Estimates, from a fitted model

For each compound: ML-estimated melting point [K]; ML-estimated bulk modulus [GPa]; ML-estimated thermal conductivity [W/(m K)]; ML-estimated volume per atom [Å³/atom]
Rb0.3Cs0.7Cl: 887 18 0.73 35.3
SbSeF: 711 27 1.6 22.5
Eu2SnHgSe4: 1230 40 0.79 28.1
K4Zn3O5 [C2/c]: 1272 57 2.8 16.62
MoN2 [P42/mnm]: 1918 320 53 9.86
Co2Sb: 1347 140 13 14.22
LiSeSiN: 1300 67 7.1 15.38
Cu4MnGe [F-43m]: 1162 120 25 12.89